Values estimated by a neural network (not simulated directly).

formula, space group, theory, Debye-averaged speed of sound [km/s]
AgNa2Y, Pnma, ML-r2SCAN meta-GGA, 1.9